Surrogate-model predictions

rock-salt MgO, B_Mg–Zn_Mg complex; ML-predicted HSE; pairing energy (energy cost of separating the pair) for (B_Mg–Zn_Mg)⁰ formed from B_Mg⁰ + Zn_Mg⁰ 0.82 eV
3C-SiC (space group F-43m), B_Si–Sn_C complex; ML-predicted HSE (remark: shallow levels aren't counted); E_CBM - E(+/0) 1.21 eV
SiO2 (space group P3221), H migration by the interstitial mechanism, α-quartz, charge -1; ML-predicted r²SCAN; migration barrier 0.7 eV
AlN (space group P63mc), P migration by the vacancy mechanism, wurtzite, on Al's site, paired with a vacancy of Al, charge -3; ML-estimated r²SCAN; migration barrier 3.07 eV
monoclinic ZrO2, Zn_Zr–C_i complex; ML-HSE; pairing energy (energy cost of separating the pair) for (Zn_Zr–C_i)³⁻ formed from Zn_Zr²⁻ + C_i⁻ 0.32 eV
rhombohedral perovskite AlLaO3, B_La–Sr_La complex; ML-HSE (remark: shallow levels aren't counted); E(3+/2+) - E_VBM 0.01 eV
monoclinic HfO2 (space group P21/c), P_O–Y_Hf complex; ML-HSE (remark: shallow levels aren't counted); E(4+/2+) - E_VBM 2.16 eV
ZrSiO4 (space group I41/amd), In on Si's site next to Zn on Si's site; ML-HSE; pairing energy (energy cost of separating the pair) for (In_Si–Zn_Si)⁰ formed from In_Si⁰ + Zn_Si⁰ 0.61 eV
diamond cubic Si (space group Fd-3m), Fe on Si's site next to interstitial N; ML-HSE (remark: shallow levels aren't counted); E(+/0) - E_VBM 0.43 eV
sphalerite ZnSe, Cd_Zn–O_i complex; ML-HSE (remark: shallow levels aren't counted); E_CBM - E(+/0) 2.37 eV
β-Ga2O3 (space group C2/m), Mo on Ga's site next to interstitial N; surrogate HSE; pairing energy (energy cost of separating the pair) for (Mo_Ga–N_i)⁴⁺ formed from Mo_Ga²⁺ + N_i²⁺ -1.24 eV
HfSiO4 (space group I41/amd), Si on Hf's site next to interstitial Mn; ML-predicted HSE (remark: shallow levels aren't counted); E(+/0) - E_VBM 4.23 eV